Task: estimate the ML-r2SCAN result for AuPd2Sb (#225).
Answer: E_f -0.24 eV per atom

Q: What does ML-r2SCAN give for NbCr2 on an AlN(000-1) substrate?
A: The interfacial energy σ is 2.73 J/m2.